Properties predicted by machine learning for possibly hypothetical materials

compound; space group; case; functional; result
Zn3ScN3; R3; -; ML-r2SCAN; estimated smallest direct gap 1.29 eV
monoclinic NaInMgWO6; P21; -; ML-r2SCAN+U and HSE06; maximum longitudinal piezoelectric strain coefficient 4.5 pC/N
tetragonal NiIr2Zn3; P4mm; neutral V_Zn; ML-r2SCAN+rVV10; vacancy-induced change in total magnetic moment 0.002 Bohr magnetons
orthorhombic Pd2Cu2In3; Cmmm; -; ML-r2SCAN; unscreened free-carrier plasma energy ħω_p 6.90 eV